Nd₃Si₂S₈I (C2/c, #15), iodine vacancy diffusion, ion charge: -1, path: the easiest / ML-r2SCAN on a learned potential's paths / E_mig: 1.60 eV
CaNi₄O₈ (R-3m, #166), calcium vacancy diffusion, ion charge: 2, path: the easiest / ML-r2SCAN+U on a learned potential's paths / E_mig: 0.90 eV
Ba8OSe7 (F-43m), Ba migration by the vacancy mechanism, charge: 2, path: the easiest / ML-HSE06 on a learned potential's paths / E_mig: 1.00 eV
MgZn₃Hg₂Te₆Se₄ (C2/c, #15), zinc vacancy diffusion, ion charge: 2, path: the easiest / ML-r2SCAN+rVV10 on a learned potential's paths / E_mig: 1.01 eV
LuAlP₂ (P-4m2, #115), interstitial aluminum (Alᵢ) diffusion, ion charge: 3, path: the easiest / ML-r2SCAN+rVV10 on a learned potential's paths / E_mig: 0.87 eV
PtSi₄P₄ (P1, #1), silicon vacancy diffusion, ion charge: 1, path: the easiest / ML-HSE06 on a learned potential's paths / E_mig: 1.26 eV
La₃GdO₆ (R-3, #148), interstitial oxygen (Oᵢ) diffusion, ion charge: -2, path: the easiest / ML-r2SCAN on a learned potential's paths / E_mig: 1.12 eV
ScWO4 (C2/m), O migration by the vacancy mechanism, charge: -2, path: the easiest / ML-HSE06 on a learned potential's paths / E_mig: 0.98 eV
BeTe (F-43m), Be migration by the vacancy mechanism, charge: 2, path: the easiest / ML-r2SCAN on a learned potential's paths / E_mig: 1.70 eV
Ba2CaZn3F12 (R-3m), Zn migration by the vacancy mechanism, charge: 2, path: the easiest / ML-r2SCAN on a learned potential's paths / E_mig: 1.14 eV
ZnInSi4Pt2 (R3m), Pt migration by the vacancy mechanism, path: the easiest / ML-r2SCAN on a learned potential's paths / E_mig: 2.08 eV
RaSiO3 (R-3m), Ra migration by the vacancy mechanism, charge: 2, path: the easiest / ML-r2SCAN on a learned potential's paths / E_mig: 1.71 eV